Surrogate-model predictions

When cubic Cs2TeBr6(100) grown on tetragonal InGaP2(001) [zincblende (100)] is calculated with ML-predicted r2SCAN+rVV10, the separation work is 0.23 J/m^2.
When tetragonal TaO2(110) grown on rhombohedral Mo3Te4(10-11) is calculated with ML-predicted r2SCAN+rVV10, the separation work is 1.11 J/m^2.
When tetragonal TiH2(101) grown on orthorhombic PtSi(100) is calculated with ML-predicted r2SCAN+rVV10, the separation work is 2.11 J/m^2.
We ran ML-predicted r2SCAN+rVV10 on hexagonal Zr2InN(0001) grown on cubic GaAs(110) (remark: this method failed a lab check: work of separation) and found that its separation work is 2.86 J/m^2.
When hexagonal LaSeF(10-10) grown on cubic CdS(100) is calculated with ML-predicted r2SCAN+rVV10, the separation work is 0.81 J/m^2.
When Pm-3m YZn(110) on R-3c AlF3(11-20) is calculated with ML-predicted r2SCAN+rVV10 (remark: this method failed a lab check: work of separation), the separation work is 1.44 J/m^2.
When tetragonal Mn2Au(110) grown on cubic Ir(111) is calculated with ML-predicted r2SCAN+rVV10, the separation work is 4.43 J/m^2.
When orthorhombic CaTi2O4(001) grown on hexagonal MoSe2(0001) is calculated with ML-predicted r2SCAN+rVV10 (remark: this method failed a lab check: work of separation), the separation work is 1.22 J/m^2.
When orthorhombic YAlO3(001) grown on cubic MgTe2(100) is calculated with ML-predicted r2SCAN+rVV10, the separation work is 0.48 J/m^2.
When Cmcm ScGe(010) on Fd-3m Ti2C(100) is calculated with ML-predicted r2SCAN+rVV10, the separation work is 2.25 J/m^2.
We ran ML-predicted r2SCAN+rVV10 on hexagonal Ru(0001) grown on cubic NbN(100) and found that its separation work is 3.59 J/m^2.
When tetragonal Ti2N(111) grown on cubic Pd(100) is calculated with ML-predicted r2SCAN+rVV10, the separation work is 5.02 J/m^2.